# Neural-network predictions for known or invented materials (not simulated directly)

compound, space group, functional, Young's modulus [GPa]
InPt3Mo2, Cmmm, ML-r²SCAN, 263
Sc4P3S, C2/c, ML-r²SCAN, 181
Ba4TiO6, R-3c, ML-GGA-PBEsol, 101
TiZn2, P63/mmc, ML-r²SCAN, 191